ML-r2SCAN predicts that a dilute solid solution of silver in Mo [Im-3m, #229] has a heat of solution from its element of 1.98 eV.
ML-r2SCAN with HSE06 band edges predicts that ScGa on InAs(001) (remark: this method failed a lab check) has an electron barrier of -0.57 eV.
ML-r2SCAN+rVV10 with HSE06 band edges gives NiAl(110) on a BP(100) substrate, fit 2 (remark: this method failed a lab check) an electron barrier of 1.20 eV.
ML-r2SCAN predicts that a (100) slab of Ba3WO5 (barium tungsten oxide) [I4/mcm, #140] (from the bulk band edges) has an ionization potential of 1.73 eV.
ML-r2SCAN gives a dilute Cr solute in Sb [Pm-3n] a heat of solution from its element of 0.68 eV.
ML-r2SCAN+rVV10 gives a CoB(001)/BaMg2Sb2(0001) junction, fit 2 (remark: this method failed a lab check) a work of separation of 1.92 J/m².
ML-r2SCAN+rVV10 gives Cmcm BaCu4S3(010) on Pmmn CuTe(001) (remark: this method failed a lab check) a work of separation of 0.51 J/m².
ML-r2SCAN+rVV10 gives β-gallia-structured Ga2O3(010) covered by AgMg(110) (remark: this method failed a lab check) a work of separation of 2.05 J/m².
an ML model of a dielectric-dependent hybrid + spin-orbit coupling gives K0.5Na0.5NbO3/AgSbO3 on La0.5Bi0.5AlO3(001) (remark: this method failed a lab check) an electron barrier from the first layer into the second of -1.38 eV.
ML-r2SCAN+rVV10 gives ScAl3C3 (scandium aluminum carbide) [Pbca, #61] (temperature: 300) a mean lattice thermal conductivity with one isotope of each element at 300 K by the Boltzmann equation in r2SCAN of 7.2 W/(m K).
ML-r2SCAN gives Cu-Ge-Si-Al glass (21 at.% Ge, 10 at.% Si and 6 at.% Al, balance Cu) (remark: a learned potential made the glass) a formation energy of 0.07 eV/atom.
ML-r2SCAN gives a crystalline TaCu/amorphous HfO2 gate stack (remark: a learned potential made the glass) a unrelaxed work of separation of 3.16 J/m².
ML-r2SCAN+rVV10 with HSE06 band edges gives TiN(100) on a Bi2Se3O10(110) substrate (remark: this method failed a lab check) an electron barrier of 0.80 eV.
ML-r2SCAN+rVV10 gives amorphous SiBZrON (29.5 at.% Si, 8 at.% B, 4.6 at.% Zr, 13.3 at.% O and 44.6 at.% N) (remark: a learned potential made the glass) a density of 3.15 g/cm³.
ML-RPBE gives a (10-110) slab of Zn2GePb2S5 [R-3m, #166] an adsorption energy of N by RPBE of 1.95 eV.
ML-r2SCAN gives the (221) surface of LaSr11Pd [C2/m] a surface energy of 0.40 J/m².
ML-r2SCAN+rVV10 with HSE06 band edges predicts that F-43m SiGe(110) on I4/mmm Ba4Sb2O(001) has a valence offset (film less substrate) of 0.14 eV.
ML-HSE06 predicts that copper at the aluminum position in InAl2Sb3 (indium aluminum antimonide) [Cc, #9] (remark: further charges may be stable) has a transition level above valence band (0/-1) of 0.11 eV.
ML-r2SCAN predicts that YScRuO6 (yttrium scandium ruthenium oxide) [P-31c, #163] has a plasma frequency of 1.12 eV.
ML-r2SCAN+U and HSE06 predicts that AgSbOS [P21, #4] has a static permittivity of 14.4.
ML-r2SCAN and HSE06 predicts that Co2ScO2(BO3) [R3, #146] has a static permittivity of 11.2.
ML-r2SCAN and r2SCAN+rVV10 predicts that SrGa2P2 [P63/mmc] has a static permittivity of 15.5.
ML-r2SCAN gives intermetallic La4MgCu5 [P4/mmm, #123] a plasma frequency of 4.37 eV.
ML-r2SCAN+rVV10 gives P4/mbm KAlF4(001) on P4/nmm BiOF(001) (remark: this method failed a lab check) a work of separation of 0.24 J/m².
ML-r2SCAN predicts that the (011) surface of Pb15Zr16TiO48 [P-1] has a surface energy of 0.93 J/m².
ML-HSE06 + spin-orbit coupling gives Hg0.375Zn0.625S/In0.625Al0.375P on AlSb(110) (remark: this method failed a lab check) an electron barrier from the first layer into the second of 0.72 eV.
ML-r2SCAN predicts that Ag3NTeO3 [R3c, #161] has a static permittivity of 11.2.
ML-r2SCAN+rVV10 gives amorphous boron titanium phosphorus oxide (Ti/(B+Ti+P) = 0.3, P/(B+Ti+P) = 0.1) (remark: a learned potential made the glass) a formation energy of -2.73 eV/atom.
ML-r2SCAN+rVV10 predicts that Pm-3m TbMg(100) on Fm-3m LaN(100) (remark: this method failed a lab check) has a work of separation of 1.78 J/m².
ML-r2SCAN with HSE06's shift gives amorphous S-In (33 at.% In, balance S) (remark: a learned potential made the glass; this method failed a lab check) a predicted Tauc gap of 1.89 eV.
ML-r2SCAN predicts that OCd3In2 [Pmm2, #25] has a resistivity at 300 K of 23.8 μΩ cm.
ML-r2SCAN+rVV10 with HSE06 band edges gives the Bi2Te2S(0001)/Si(110) interface, fit 3 a valence offset (film less substrate) of -0.18 eV.